Learned estimates of DFT results for real and hypothetical materials:

crystal; symmetry; case; functional; ionization potential [eV]
(011) MnGaCrO4 surface; Imma; from the bulk band edges; ML-r²SCAN+U; 4.40
(10-11) LuKO2 surface; P63/mmc; from the bulk band edges; ML-HSE06; 3.95
(100) cesium hypophosphite surface; Pnma; from the bulk band edges; ML-HSE06; 6.72
(100) SrSi2O5 surface; C2/c; from the bulk band edges; ML-r²SCAN; 6.71
FeF2; Fm-3m; (110) surface, from the bulk band edges; ML-HSE06; 5.75
(100) CuCd2GaTe4 surface; I-42m; from the bulk band edges; ML-HSE06; 5.37
(100) CaBO2F surface; P21/m; from the bulk band edges; ML-HSE06; 7.63
(010) silver gallium telluride surface; Pna21; from the bulk band edges; ML-r²SCAN; 5.08
(10-1) Ca2FeZrO6 surface; P21/c; from the bulk band edges; ML-r²SCAN+U; 5.85
(011) perovskite scandium chromite surface; -; from the bulk band edges; ML-HSE06; 5.87
TlNb(PO4)2; C2/m; (20-1) surface, from the bulk band edges; ML-HSE06; 8.91
(001) CuRhSb2S6 surface; P21/c; from the bulk band edges; ML-r²SCAN+rVV10; 5.16